Machine-learning estimates for possibly hypothetical materials (not first-principles results)

Task: estimate the ML-DD-r2SCANH with spin-orbit coupling result for Hf2Cs2O5 (C2/m).
Answer: predicted band gap 6.89 eV

Q: What does ML-GW (G0W0@r2SCAN) give for Pd2SrO2 (I41/amd)?
A: The predicted band gap is 2.17 eV.

Task: estimate the ML-HSE result for Pd4WAuHfAs4 (Pm).
Answer: predicted band gap 0.00 eV

Task: estimate the ML-DD-RSH-CAM with spin-orbit coupling result for Ca6N3I2Cl (P-3m1).
Answer: predicted band gap 3.83 eV